These calculated values have been blurred a little, so none is exact

approximate r²SCAN run on HfSiO4 (hafnium silicate) (space group #141), interstitial manganese diffusion, zircon-type, q = +3, unpaired electrons: 4 finished: energy barrier for migration along [0 0 1] = 0.49 eV